Rough figures, taken from calculations and perturbed at random

Calculations on a substitutional silicon impurity at the hafnium site next to a substitutional silicon impurity at the hafnium site in ordered Hf0.5Zr0.5O2 [Pc, no. 7] (ordered alloy) with approximate HSE06 yield a transition level above valence band (+1/0) of 0.69 eV.